{"compound": "(010) C₆H₄AgAs₅ surface", "space_group": "P1̄", "system": "from the bulk band edges", "method": "ML-r²SCAN+rVV10", "ionization potential [eV]": 4.57}
{"compound": "(0001) Ba₃Co(CN)₃ surface", "space_group": "P6₃/m", "system": "from the bulk band edges", "method": "ML-DFT-r2SCAN", "ionization potential [eV]": 2.07}
{"compound": "(101̄0) PbBe₃O₄ surface", "space_group": "P6̄2c", "system": "from the bulk band edges", "method": "ML-DFT-r2SCAN", "ionization potential [eV]": 5.64}
{"compound": "(010) magnesium silicon nitride surface", "space_group": "Pna2₁", "system": "from the bulk band edges", "method": "ML-DFT-HSE06", "ionization potential [eV]": 6.31}